{"formula": "Rh", "case": "dilute limit of Cu doping", "xc": "ML-DFT (r2SCAN)", "heat of solution ΔH_sol from the pure element [eV]": 0.30}
{"formula": "Na2(H2SO3)(SO4)·H2O", "sg": "Cmc21", "xc": "ML-DFT (r2SCAN)", "electron band mass [m_e]": 0.76}
{"formula": "interface of β-Ga1.25Al0.75O3 with β-Ga0.75Al1.25O3, pseudomorphic on β-Ga2O3(001)", "xc": "an ML model of a dielectric-dependent hybrid + SOC", "remark": "this method failed a lab check", "valence-band edge of β-Al0.75Ga1.25O3 above that of β-Al1.25Ga0.75O3 [eV]": 0.14}
{"formula": "InAs2S4F", "sg": "C2/m, no. 12", "xc": "ML-r2SCAN+rVV10", "electron band mass [m_e]": 0.39}
{"formula": "AuCdS2 (1-10) surface", "sg": "P-1, no. 2", "xc": "ML-r2SCAN+rVV10", "ionization energy [eV]": 5.67}
{"formula": "Pb3SiO5", "sg": "P21", "case": "neutral O vacancy, O-rich", "xc": "ML-DFT (r2SCAN)", "defect formation enthalpy ΔHf [eV]": 4.09}
{"formula": "amorphous S61Ga39", "xc": "ML-r2SCAN+rVV10", "remark": "a learned potential made the glass", "density ρ [g/cm3]": 3.44}
{"formula": "Sn7Ni21Cu5S32", "sg": "C2221, no. 20", "xc": "ML-hybrid DFT (HSE06)", "estimated band-gap energy [eV]": 0.17}
{"formula": "YRu3", "sg": "P-6m2", "case": "Y and Ru on each other's sites, charge: 0", "xc": "ML-DFT (r2SCAN)", "swap energy ΔE_swap for two nearby atoms [eV]": 2.17}
{"formula": "amorphous Y2O3-SiO2-La2O3 (molar ratio 55.1:42.5:2.4)", "xc": "an ML model of a learned potential", "density ρ [g/cm3]": 4.58}
{"formula": "Zr3RuO", "sg": "Cmcm", "case": "(130) surface", "xc": "ML-DFT-LDA", "surface energy σ [J m⁻²]": 1.87}
{"formula": "amorphous Ge47Ga32As21", "xc": "ML-r2SCAN+rVV10", "remark": "a learned potential made the glass", "density ρ [g/cm3]": 5.34}